Estimates for ideal, clean interfaces

| crystal | method | remark | work of interfacial separation [J/m^2] |
|---|---|---|---|
| InGaSb2 (100) (P-4m2) [zincblende (110)] with a molybdenum (110) (Im-3m) overlayer | ML-predicted r2SCAN+rVV10 | this method failed a lab check: work of separation | 2.6 |
| gadolinium antimonide (100) (Fm-3m) with a Ni2In3 (01-11) (P-3m1) overlayer | ML-predicted r2SCAN+rVV10 | - | 1.5 |
| calcium zirconate (100) (Pnma) with a calcium orthostannate (101) (Pbam) overlayer | ML-predicted r2SCAN+rVV10 | - | 1.4 |
| nickel monoboride (111) (Cmcm) with a ditungsten carbide (111) (Pbcn) overlayer | ML-predicted r2SCAN+rVV10 | - | 4.1 |